* Ta$_{4}$NiPt (P4/mcc): ML-r2SCAN bulk modulus K 241 GPa